Calculated results with some random noise added

approximate DFT-HSE06 gives a nearest-neighbor La_Hf–C_O pair in ferroelectric orthorhombic HfO2 an association energy (neutral defects, isolated defects minus complex) of 3.19 eV.